Surrogate-model predictions

Within ML-estimated HSE06, As substituting O and migrating via a O vacancy [-1] in HfO2 (Pca21) (polar orthorhombic) is found to have a kinetic barrier to long-range diffusion of 3.16 eV. Within ML-predicted r2SCAN, substitutional N on the Ni sublattice diffusing with a Ni vacancy in Ni (Fm-3m) (fcc) is found to have a migration barrier of 1.25 eV. Within estimated r2SCAN, O atom at an interstitial site in the -2 charge state in zinc-blende AlAs is found to have a diffusion barrier of 2.09 eV. Within surrogate HSE06, mobile interstitial Hf in the +2 charge state in zinc-blende GaSb is found to have a kinetic barrier to long-range diffusion of 1.54 eV. Within surrogate HSE06, Pt migration by the interstitial mechanism in SiO2 (P3221) (α-quartz, charge +1) is found to have a migration enthalpy of 0.59 eV. Within ML-r2SCAN, Ga on the N site paired with a N vacancy in WC-type TaN is found to have an activation energy for migration of 5.06 eV. Within ML-estimated HSE06, F(i), q = +1 in GaN (wurtzite) is found to have an energy barrier for diffusion (excluding formation) of 2.38 eV. Within ML-predicted r2SCAN, C migration by the interstitial mechanism in Cu2O (Pn-3m) (cuprite, charge +4) is found to have a rate-limiting migration barrier of 1.23 eV.